Estimates for ideal, clean interfaces

surrogate r2SCAN+rVV10 predicts that cubic LaS(100) on orthorhombic Sr₂Ge(001) (remark: this method failed a lab check: work of separation) has a work of separation (WoS) of 0.82 J m⁻².

surrogate r2SCAN+rVV10 predicts that tetragonal AgTcO₄(001) on orthorhombic K₂Se₃(010) has a work of separation (WoS) of 0.6 J m⁻².

surrogate r2SCAN+rVV10 gives I4/mcm Zr2Si(101) on R-3m As(0001) a work of separation (WoS) of 2.35 J m⁻².

surrogate r2SCAN+rVV10 predicts that cubic MnS(100) on tetragonal SrMoO₄(112) has a work of separation (WoS) of 0.79 J m⁻².

surrogate r2SCAN+rVV10 gives bct In(101) on orthorhombic PtGeSe(010) (remark: this method failed a lab check: work of separation) a work of separation (WoS) of 1.06 J m⁻².

surrogate r2SCAN+rVV10 gives monoclinic TaON(11-1) on cubic CdTe(100) a work of separation (WoS) of 0.46 J m⁻².

surrogate r2SCAN+rVV10 predicts that Cmc21 MoP2(010) on I4/mcm Fe2B(101) has a work of separation (WoS) of 3.03 J m⁻².

surrogate r2SCAN+rVV10 predicts that defect chalcopyrite ZnAl₂Se₄(001) on cubic GaP(100) has a work of separation (WoS) of 1.26 J m⁻².

surrogate r2SCAN+rVV10 predicts that hexagonal Mg(0001) on tetragonal CsN₃(110) (remark: this method failed a lab check: work of separation) has a work of separation (WoS) of 0.06 J m⁻².

surrogate r2SCAN+rVV10 gives cubic YMg(110) on tetragonal Rb₂HgO₂(001) (remark: this method failed a lab check: work of separation) a work of separation (WoS) of 0.34 J m⁻².

surrogate r2SCAN+rVV10 predicts that cubic Fe(111) on tetragonal V₃B₂(100) has a work of separation (WoS) of 5.12 J m⁻².

surrogate r2SCAN+rVV10 predicts that cubic Ar(110) on tetragonal PtS(101) has a work of separation (WoS) of 0.14 J m⁻².